{"compound": "Sc2Se4Zn spinel", "method": "ML-r2SCAN and r2SCAN+rVV10", "highest polar longitudinal frequency [cm-1]": 306}
{"compound": "GeNpS3", "space_group": "P4_2/nmc", "method": "ML-r2SCAN and r2SCAN+rVV10", "highest polar longitudinal frequency [cm-1]": 359}
{"compound": "AgO7PSe2", "space_group": "Cmcm", "method": "ML-r2SCAN and r2SCAN+rVV10", "highest polar longitudinal frequency [cm-1]": 1151}
{"compound": "BaS2O7", "space_group": "P-1", "method": "ML-r²SCAN", "highest polar longitudinal frequency [cm-1]": 1368}